Calculated results with some random noise added

1. sinoite (Si$_{2}$N$_{2}$O), $\mathrm{P_{Si}}$-$\mathrm{Al_{Si}}$ complex: approximate HSE06 hybrid DFT transition level above valence band (+1/0) 0.52 eV